Estimated by a model fitted to DFT

## m-HfO2, lanthanum–oxygen complex (La_Hf–O_i)
ML-predicted HSE06 results
complex binding energy for La_Hf× + O_i•• ⇌ (La_Hf–O_i)•• (positive if bound): 0.96 eV

## baddeleyite (ZrO2), calcium–oxygen complex (Ca_Zr–O_i)
ML-estimated HSE06 results
complex binding energy for neutral pair from neutral constituents (positive if bound): 1.4 eV

## tetragonal SrTiO3 (I4/mcm), tungsten–zinc complex (W_Sr–Zn_Sr)
ML-predicted HSE06 results
remark: shallow levels aren't counted
transition level ε(3+/4+) measured from the VBM: 1.9 eV

## wurtzite GaN (P63mc), C on Ga's site next to interstitial Ni
ML-HSE06 results
complex binding energy for C_Ga• + Ni_i× ⇌ (C_Ga–Ni_i)• (positive if bound): 1.4 eV

## HfZrO4 (Pc), aluminum–iron complex (Al_Hf–Fe_i), ordered alloy
estimated HSE06 results
complex binding energy for Al_Hf′ + Fe_i′′ ⇌ (Al_Hf–Fe_i)′′′ (positive if bound): 0.21 eV

## β-Ga2O3, Cd_i migration, charge state +2
ML-HSE06 results
migration barrier: 0.63 eV

## SiC (P63mc), Cu migration by the vacancy mechanism, 4H, on C's site, paired with a vacancy of C, charge -1
estimated r2SCAN results
migration barrier: 4.16 eV

## bixbyite In2O3, calcium–germanium complex (Ca_In–Ge_In)
estimated HSE06 results
remark: shallow levels aren't counted
transition level ε(0/+) measured from the VBM: 0.47 eV

## Si, Cr_i migration, charge state +3
ML-predicted r2SCAN results
migration barrier: 1.3 eV

## alpha-quartz SiO2, carbon–scandium complex (C_O–Sc_Si)
ML-estimated HSE06 results
complex binding energy for C_O′ + Sc_Si′ ⇌ (C_O–Sc_Si)′′ (positive if bound): -0.86 eV

## argutite (GeO2), lanthanum–manganese complex (La_Ge–Mn_Ge)
ML-estimated HSE06 results
remark: shallow levels aren't counted
transition level ε(2-/-) measured from the VBM: 3.03 eV

## MgO (Fm-3m), Pt migration by the interstitial mechanism, rock-salt, charge 0
ML-predicted r2SCAN results
migration barrier: 0.69 eV

## α-Al2O3, nickel–rhenium complex (Ni_Al–Re_Al)
surrogate HSE06 results
remark: shallow levels aren't counted
transition level ε(0/+) measured from the VBM: 3.34 eV

## zinc-blende InP (F-43m), Ga on P's site next to P on In's site
surrogate HSE06 results
remark: shallow levels aren't counted
transition level ε(+/2+) measured from the VBM: 0.3 eV

## anatase TiO2, Mo_i migration, charge state +6
ML-predicted HSE06 results
migration barrier: 2.33 eV

## AlN, B_i migration, charge state +1
ML-estimated HSE06 results
migration barrier: 1.24 eV